a-FeZrHfMn (atomic ratio Fe:Zr:Hf:Mn = 31:24:23:22) by ML-r2SCAN meta-GGA (remark: a learned potential made the glass) -> ΔE_form 0.07 eV atom⁻¹
glassy Y30.8Zr4.2Ti3.5O61.5 by ML-r2SCAN+rVV10 (remark: a learned potential made the glass) -> ΔE_form -3.77 eV atom⁻¹
a-CoIrTi (atomic ratio Co:Ir:Ti = 63:20:17) by ML-r2SCAN meta-GGA (remark: a learned potential made the glass) -> ΔE_form -0.11 eV atom⁻¹
glassy La16.5W14.7O68.8 by ML-r2SCAN+rVV10 (remark: a learned potential made the glass) -> ΔE_form -3.02 eV atom⁻¹
glassy Zn20.2Ge11.8W6.1O62 by ML-r2SCAN+rVV10 (remark: a learned potential made the glass) -> ΔE_form -1.81 eV atom⁻¹
glassy Al22.3Hf11.1Sr3.1Y1.9O61.6 by ML-r2SCAN+rVV10 (remark: a learned potential made the glass) -> ΔE_form -3.44 eV atom⁻¹
glassy Al18.6Mg12.1Ti5.3Hf4.5O59.5 by ML-r2SCAN+rVV10 (remark: a learned potential made the glass) -> ΔE_form -3.24 eV atom⁻¹
glassy Hf16Ta11.3Ge4.1O68.6 by ML-r2SCAN+rVV10 (remark: a learned potential made the glass) -> ΔE_form -3.20 eV atom⁻¹
glassy YC (atomic ratio Y:C = 16:84, ρ = 2.468 g/cm³) by ML-r2SCAN+rVV10 (remark: a learned potential made the glass) -> ΔE_form 0.18 eV atom⁻¹
glassy Ti20.5Ge8.2Al3.4La2.1O65.8 by ML-r2SCAN+rVV10 (remark: a learned potential made the glass) -> ΔE_form -2.94 eV atom⁻¹
amorphous Ge73Zn27 oxide by ML-r2SCAN+rVV10 (remark: a learned potential made the glass) -> ΔE_form -1.69 eV atom⁻¹
a-TiAlP (atomic ratio Ti:Al:P = 56:30:14) by ML-r2SCAN meta-GGA (remark: a learned potential made the glass) -> ΔE_form -0.48 eV atom⁻¹
a-Ta3Ni2 (ρ = 2.167 g/cm³) by ML-r2SCAN+rVV10 (remark: a learned potential made the glass) -> ΔE_form 0.05 eV atom⁻¹
glassy WN (atomic ratio W:N = 77:23) by ML-r2SCAN meta-GGA (remark: a learned potential made the glass) -> ΔE_form 0.19 eV atom⁻¹
glassy Sc11.2Hf10.4La10.4Al6.6O58.4N3.1 by ML-r2SCAN+rVV10 (remark: a learned potential made the glass) -> ΔE_form -3.58 eV atom⁻¹
glassy Si26.4Ti4.1B3.4O66.1 by ML-r2SCAN+rVV10 (remark: a learned potential made the glass) -> ΔE_form -2.96 eV atom⁻¹